Estimates, from a fitted model

For each compound: ML-estimated band gap [electron-volts]; ML-estimated thermal conductivity [W/(m K)]
H12PbSe2O9, 4.18 0.9
MnS0.12O1.88, 2.02 3.7
Ca2ZnCl2O2 (I4/mmm), 4.16 2.9
In0.21Bi1.79Se3, 0.61 0.65
Ti0.8245Zr0.1455S2, 0.78 4.0
Na0.3Li5.7Tl11H5O22 (C2, monoclinic), 2.27 2.2
SeZn2, 1.63 4.5
Ga1.6Sb0.4Te0.3, 0.60 12
Ba0.98Sr1.02SnO4, 4.27 2.4
CaBiClS2, 1.60 1.0
Ti0.3Zr0.7O2, 3.78 3.5
AgCuHgSn0.8Ge0.2S4, 1.07 0.9
LuKSe2, 3.28 3.0
Li1.92Ge2Ag0.08Se6Cd, 2.21 1.3
Sm1.4Sc0.6Se3 (Cmcm, orthorhombic), 1.12 1.0
GeLi2Mg7S3Se7, 3.11 2.0
Na3Sb3IrS8, 1.45 1.0
Dy1.85Yb0.15O3, 5.13 5.8
Ba2Cu0.2Mn0.8Ag1.86Se2O2, 1.29 1.1
PtRb2O2, 2.05 2.2
Ba0.4Sr0.6SnO3, 3.76 3.7
LiSi0.25Pt0.75B6, 1.98 17
CdAlGaS4, 3.70 1.9
Cs0.04Ag0.96AlO2, 3.22 7.3